Estimated by a model fitted to DFT

crystal & functional & remark & result \\
\hline
Nb(110) on YPO4(100) (zircon structure) & ML-predicted r2SCAN+rVV10 & this method failed a lab check: a work of adhesion's change between two substrates & ideal work of separation (W_sep) 1.2 J/m2 \\
lithium(110) on MnP-type platinum silicide (011) & ML-predicted r2SCAN+rVV10 & this method has passed no lab check, and failed one on pairs that react & ideal work of separation (W_sep) 2.5 J/m2 \\
face-centered cubic rhodium(100)/cubic gallium antimonide (100) interface & ML-predicted r2SCAN+rVV10 & this method failed a lab check: work of separation & separation work 3.3 J/m2 \\
orthorhombic Pd₇Se₄(010)/rhombohedral perovskite LaCuO₃(011̄2) interface & ML-predicted r2SCAN+rVV10 & - & separation work 1.9 J/m2 \\
Pm-3m Ti3AlN(111) on Pm-3m FeNi3(111) & ML-predicted r2SCAN+rVV10 & - & separation work 4.8 J/m2 \\
monoclinic lead sesquioxide (100)/orthorhombic silver sulfate (011) interface & ML-predicted r2SCAN+rVV10 & - & separation work 1.2 J/m2 \\
orthorhombic CaAg(001)/WC-type zirconium monotelluride (101̄0) interface & ML-predicted r2SCAN+rVV10 & - & separation work 1.2 J/m2 \\
trigonal lanthanum oxysulfide (0001)/cubic thallium hexachloroplatinate (110) interface & ML-predicted r2SCAN+rVV10 & - & separation work 0.3 J/m2 \\
lead(001) on fluorite-type cadmium fluoride (111) & ML-predicted r2SCAN+rVV10 & this method failed a lab check: a work of adhesion's change between two substrates & ideal work of separation (W_sep) 0.6 J/m2 \\
Fm-3m Xe(111) on Pnma MoO3(100) & ML-predicted r2SCAN+rVV10 & - & separation work 0.1 J/m2 \\
R-3m As(0001) on P63/mmc InGaO3(0001) & ML-predicted r2SCAN+rVV10 & this method failed a lab check: work of separation & separation work 0.4 J/m2 \\
tetragonal Sr₂Nb₅O₉(001)/orthorhombic Ru₅Si₃(010) interface & ML-predicted r2SCAN+rVV10 & - & separation work 2 J/m2 \\
NaCl-type PaAs(100)/orthorhombic barium zinc fluoride (010) interface & ML-predicted r2SCAN+rVV10 & this method failed a lab check: work of separation & separation work 0.7 J/m2 \\
CuPd(110) on anti-anatase-type dimolybdenum nitride (100) & ML-predicted r2SCAN+rVV10 & this method has passed no lab check, and failed one on pairs that react & ideal work of separation (W_sep) 3.3 J/m2 \\
Fm-3m Co2FeAl(100) on I4/mmm SnF4(001) & ML-predicted r2SCAN+rVV10 & this method failed a lab check: work of separation & separation work 1.2 J/m2 \\
cubic Ba₃SnO(110)/tetragonal titanium trialuminide (112) interface & ML-predicted r2SCAN+rVV10 & - & separation work 0.9 J/m2 \\